Surrogate-model predictions

- ordered Hf0.5Zr0.5O2 (space group Pc), P_{Zr}–Cu_{i} center, ordered arrangement of the alloy atoms: ML-HSE06 (remark: shallow levels aren't counted) (2-/0) CTL above the VBM 4.65 eV
- baddeleyite-type hafnium dioxide, Na_{Hf}–F_{i} center: ML-HSE06 (remark: shallow levels aren't counted) (4-/2-) CTL above the VBM 2.45 eV
- diamond (carbon), Be_{C}–In_{C} center: estimated HSE06 (remark: shallow levels aren't counted) (0/+) CTL above the VBM 0.62 eV
- wurtzite gallium(III) nitride (space group P63mc), Ta_{Ga}–Li_{i} center: surrogate HSE06 (remark: shallow levels aren't counted) (+/2+) CTL above the VBM 2.4 eV
- monoclinic zirconium oxide (space group P21/c), Ba_{Zr}–Re_{Zr} center: estimated HSE06 (remark: shallow levels aren't counted) (0/+) CTL above the VBM 2.6 eV
- 4H-carborundum, F_{i}–K_{i} center: ML-HSE06 (remark: shallow levels aren't counted) (0/2+) CTL above the VBM 0.55 eV
- monoclinic gallia, W_{Ga}–H_{i} center: ML-predicted HSE06 (remark: shallow levels aren't counted) (2+/3+) CTL above the VBM 2.03 eV
- diamond cubic elemental silicon (space group Fd-3m), Li_{i}–Si_{i} center: surrogate HSE06 (remark: shallow levels aren't counted) (+/3+) CTL above the VBM 0.13 eV
- cubic boron nitride, S_{N}–Ti_{B} center: surrogate HSE06 (remark: shallow levels aren't counted) (+/2+) CTL above the VBM 2.56 eV
- α-aluminium oxide (space group R-3c), B_{Al}–Zr_{Al} center: surrogate HSE06 (remark: shallow levels aren't counted) (0/+) CTL above the VBM 5.96 eV
- c-indium sesquioxide, Hf_{In}–P_{O} center: surrogate HSE06 (remark: shallow levels aren't counted) (0/2+) CTL above the VBM 1.76 eV
- hexagonal lanthanum(III) oxide, Zn_{La}–Zn_{La} center: estimated HSE06 (remark: shallow levels aren't counted) (4-/2-) CTL above the VBM 4.88 eV